Estimated by a model fitted to DFT

When cubic ThTe(110) on top of cubic CaS(100) is calculated with ML-r²SCAN+rVV10 (remark: this method failed a lab check: work of separation), the interface separation energy is 0.7 J/m².